ML-r2SCAN+rVV10 gives HgP8As (space group R3m) a shear modulus of 21.7 GPa.

ML-DFT (r2SCAN) predicts that Dy2CuTi2O8 (space group Cm) has a shear modulus of 65 GPa.

ML-DFT (r2SCAN) predicts that K2TbMg2In3Te8 (space group C2) has a shear modulus of 11.7 GPa.

ML-DFT (r2SCAN) gives AcCo2Al5 (space group Immm) a shear modulus of 57 GPa.

ML-DFT (r2SCAN) predicts that Mg2In (space group P63/mmc) has a shear modulus of 17.2 GPa.

ML-DFT (r2SCAN) gives plutonium monoselenide (space group Fm-3m) a shear modulus of 36.9 GPa.

ML-DFT (r2SCAN) predicts that Ba2Y2S5 (space group P21/m) has a shear modulus of 27.9 GPa.

ML-DFT (r2SCAN) predicts that AuPt8Al7 (space group R-3m) has a shear modulus of 59 GPa.